Estimates, from a fitted model

For each compound: ML-estimated fundamental gap [eV]; ML-estimated coefficient of thermal conductivity [W/(m K)]; ML-estimated compression modulus [GPa]
BTe1.8S1.2 is 1.4, 2.37, 23
Zn0.9Mg0.1GeP2 is 2.0, 18.3, 78
ZnHg3(OBr2)2 is 2.5, 0.488, 25
Cd4GeS3O3Co0.005 is 2.5, 2.30, 62
Sb2S0.76Se2.24 is 1.2, 0.86, 29
GaAs2 is 0.9, 5.4, 53
KBa0.8Sr0.2PS4 is 3.9, 1.00, 23
As2SbTe4 is 0.54, 0.81, 36
InSbTe2S is 0.68, 0.52, 33
Li2CeP2Se8 is 1.7, 1.20, 28
EuSb1.9Bi0.1S4 is 1.1, 0.81, 34
Cu12PClO13 is 1.9, 2.36, 120
Ba5SbN5 is 0.52, 1.26, 43
C0.6N0.4 is 4.6, 32.9, 24
Al0.14In0.86P is 1.7, 11.6, 72
CsRbP2Te0.66Se7.34 is 2.1, 0.53, 15